- Pt3S2 in Pmmm, No. 47: ML-r2SCAN+rVV10 net spin moment 0.000 μB per atom